Estimates, from a fitted model

For each compound: ML-estimated highest optical mode frequency [cm-1]; ML-estimated Debye temperature [K]; ML-estimated shear modulus μ [gigapascals]; ML-estimated bulk modulus [GPa]
Er₂SiTe₂S₃ | 500 220 23.9 50
Si0.5Ge0.5O2 | 1100 460 36.3 45
TiFeBi₀.₆₃Sm₀.₃₇PbO₆ | 720 340 51 110
ordered GeSe₁.₅S₀.₅ | 390 180 11.3 18
CeZnB₅O₉.₈S₀.₂ | 1400 690 87 160
CsCuN₂ | 1600 190 11.1 23
ZnAgSb | 150 190 19.2 64
K2Bi4O7 | 600 200 17.7 29